Approximate values from a learned model

[ML-r²SCAN] La7Mg2N8 (lanthanum magnesium nitride) [P6_3/mmc], neutral vacancy on the N sublattice (V_N), N-rich: formation energy = 2.60 eV
[ML-r²SCAN] Ba-Rh-Ga compound Ba2Rh2Ga3 [C2/m], neutral vacancy on the Ba sublattice (V_Ba), Ba-rich: formation energy = 2.05 eV
[ML-r²SCAN+U] FeTi2NbO8 (iron titanium niobium oxide) [P4_2/m], calculated at 300 K: lattice thermal conductivity κ_pure of isotopically pure material = 4.0 W/m·K
[ML-r²SCAN+U+rVV10] Bi10Cu7O22 (bismuth copper oxide) [R-3], (10-14) slab: ionization potential (IP) = 4.83 eV
[ML-r²SCAN+D3] amorphous Ge24Ga7Te69 (remark: a learned potential made the glass): predicted E_gap (excl. tail states) = 0.92 eV
[ML-r²SCAN] In3Y13O24 (indium yttrium oxide) [C2]: clamped-ion dielectric permittivity ε(∞) = 3.86
[ML-r²SCAN+rVV10] amorphous Ba52Si48 oxynitride with 16% N (remark: a learned potential made the glass): formation energy per atom = -2.87 eV/atom
[ML-r²SCAN+rVV10] cubic RbCaF3 (100) grown on orthorhombic Ca2Ge (011) (remark: this method failed a lab check): ideal work of separation = 1.02 J m⁻²
[ML-r²SCAN] Nb3Lu/a-Al2O3 (remark: a learned potential made the glass): unrelaxed W_sep = 3.37 J m⁻²
[ML-r²SCAN+U, without spin-orbit coupling, over all directions] Fe2Mo2O9 (iron molybdenum oxide) [Cmc2_1]: electron effective mass = 13.9 m0
[ML-r²SCAN] Pd8AgGe2 (palladium silver germanide) [Immm]: predicted energy gap = 0.00 eV
[ML-HSE06 with spin–orbit coupling] Al0.9375Ga0.0625Sb/Ge on In0.75Al0.25As(001) (remark: this method failed a lab check): CBM of the second layer relative to the first layer = -0.83 eV
[ML-r²SCAN on a learned potential's paths] Mn-Cu-Au compound MnCuAu2 [Pmmm], V_Au migration, path: the easiest: migration barrier Em = 0.70 eV
[ML-r²SCAN+rVV10] B16H26O2S2 [P-1]: formation energy per atom = -0.21 eV/atom
[ML-HSE06] ScYNa6Se3S3 [P4/m]: clamped-ion dielectric permittivity ε(∞) = 4.54
[ML-HSE06] ordered Cd0.75Zn0.25Se [P-43m], Ir substituting for Zn (Ir_Zn) (remark: further charges may be stable): charge-state transition level (+/0) referenced to the VBM = 0.76 eV
[ML-r²SCAN] zincblende InN, (100) slab: E_surf = 2.04 J m⁻²
[ML-r²SCAN+rVV10 with HSE06 band edges] CdAg2GeTe2Se2 [C2], Sn substituting for Ge (Sn_Ge), Δμ at the growth limit of lowest defect ΔHf (remark: further charges may be stable): defect formation energy with EF halfway between the VBM and CBM = 0.17 eV
[ML-r²SCAN+rVV10 with HSE06 band edges] monolayer MoSSe (Se side down) on Ti(11-20) (remark: this method failed a lab check): electron injection barrier = 0.99 eV
[ML-r²SCAN+rVV10] Al(111) on MoB2(01−12) (rhombohedral MoB2 structure) (remark: this method failed a lab check): ideal work of separation = 3.09 J m⁻²
[ML-r²SCAN with HSE06 band edges] Ca3VN3 [Cmcm], C on N's site (remark: further charges may be stable): charge-state transition level (0/-) referenced to the VBM = 0.85 eV
[ML-r²SCAN] Ca-In-Sn compound Ca2In5Sn5 [P-1], (10-1) slab: E_surf = 0.42 J m⁻²
[ML-G0W0 with spin-orbit coupling] Ca2Mg4NiS7 (calcium magnesium nickel sulfide) [R-3m]: predicted energy gap = 3.15 eV
[ML-r²SCAN] crystalline IrTc/a-HfO2, with 2 interfacial O atoms per nm² (remark: a learned potential made the glass): unrelaxed W_sep = 2.13 J m⁻²
[ML-r²SCAN+rVV10] cubic LaSn3 (110) grown on orthorhombic Ti6Ge5 (110) (remark: this method failed a lab check): ideal work of separation = 1.98 J m⁻²
[ML-HSE06 with spin–orbit coupling] InAs0.8125Sb0.1875–In0.125Al0.875As0.375P0.625 heterointerface, strained to GaSb (001) (remark: this method failed a lab check): VBM of the first layer relative to the second layer = 0.46 eV
[ML-r²SCAN+rVV10] a-Ga36Si15Sb49 (remark: a learned potential made the glass): mass density = 5.44 g cm⁻³
[ML-HSE06] Sr2Zr7O16 (strontium zirconium oxide) [R-3], (10-11) slab, from the bulk band edges: ionization potential (IP) = 7.28 eV
[ML-r²SCAN+rVV10] amorphous Cr40Al36Si17Hf7 oxynitride with 51% N (remark: a learned potential made the glass): mass density = 4.43 g cm⁻³
[ML-r²SCAN] Rh-Au compound RhAu3 [Pm-3m]: formation energy per atom = 0.12 eV/atom
[ML-r²SCAN] Sr6HfS8 (strontium hafnium sulfide) [Fm-3m]: average lattice thermal conductivity κL at room temperature without isotope scattering (Boltzmann transport equation, r2SCAN) = 4.0 W/m·K
[ML-r²SCAN+rVV10] Sr4P2O [I-42d], (100) surface: ionization potential (IP) = 2.95 eV